# Approximate values from a learned model for known or invented materials (not simulated directly)

the FeGa$_{2}$S$_{4}$ bilayer was studied in ML-r2SCAN+rVV10 (remark: this method failed a lab check), where its ideal work of separation equals 0.263 J/m^2.